Estimates, from a fitted model

For each compound: ML-estimated average volume per atom [Å³ per atom]; ML-estimated Hill shear modulus [GPa]
CdCsHoSe3 is 30.9 15
Ga0.16In1.84Te3 is 35.0 12
CrS3 is 17.48 37
La5Ge3Se is 28.4 30
K2Sm2Pt is 39.9 8
Rb3NbSe4 is 35.8 6.7
Ni3Si3Ag2 is 13.17 58
Dy1.96Tm0.04CF2 is 14.91 58
CsDy2Br7 is 35.3 7.1
NCa2Si3 is 18.64 51
CsSc6PdI14 is 36.0 9
Na3WIO4 is 19.22 15
Cs2CuSe2O14H12 (space group P2_1/c, No. 14) is 12.38 9
Sr3Ho4H3Br3O9 is 15.79 34
KCd3H8Br7O4 is 18.67 9
RbGaSe2 is 30.2 11
Ba3AlSb3 is 38.1 18
Au0.4Pt0.6Te2 is 25.5 27
La2Zr2GeS9 is 22.6 27
YTa2Si2 is 17.85 100
Li2CoSiS4 is 19.14 21
LaAl9Ge6Pt4 is 17.64 51
Zr3Cs2OF12 is 15.65 22
Cs12YbAs2Br3O11 is 28.7 10
V8H5NCl3OF is 11.34 47
H5MgC3SO6 (space group P2_1/m, No. 11) is 10.27 16
Rb2ZrAg2Te4 is 34.0 10
Lu5V2Bi6Cl3O20 is 15.16 38
Y0.05Sc0.95Mn2 (space group P6_3/mmc, No. 194) is 15.32 62
Al2Fe3B2O5F11 is 11.35 47
Br3H2Sr6 is 30.2 13
HoAg3RuS3O14 is 13.23 23